ML estimates for real and hypothetical materials

formula	space group	functional	remark	predicted bandgap [eV]
Cs3Tc3Pb2F22	Fmmm	ML-HSE	-	3.81
Bi2FrGa3O8	P-1	ML-HSE	-	4.51
GeP2SeY4	P2/m, #10	ML-HSE	-	0.00
Fe3O19Se4Tb	P21/m, #11	ML-HSE	4f levels left out	2.15
ordered Si0.75Sn0.25S2O6	P21212, #18	ML-DD-RSH-CAM with spin-orbit coupling	-	7.02
ordered SrTa0.75Nb0.25O3	Im-3m, #229	ML-HSE	-	0.00
Cl3SnTl	R3c, #161	ML-HSE	-	4.03
C8HAs4O2B	P21/c, #14	ML-HSE	-	2.50
Cr5H8O3	C2/c, #15	ML-HSE	-	2.01
ordered Cs0.125K0.875PO3	P42/mnm, #136	ML-HSE	-	6.69
C12H10Br2N2	C2	ML-HSE	-	4.04
As6Co2CuN3Ti4Zr2	Pm, #6	ML-DD-r2SCANH with spin-orbit coupling	-	0.18
ordered KGa0.5Al0.5Se2	C2/c, #15	ML-DD-r2SCANH with spin-orbit coupling	-	3.87
FeGe3KO8	P-1, #2	ML-HSE	-	4.55
Fe8Mn3NiO16	P-4m2, #115	ML-HSE	-	1.96
Al4BiSbSe8	P4/nnc, #126	an ML model of an optimally tuned hybrid with spin-orbit coupling	-	2.48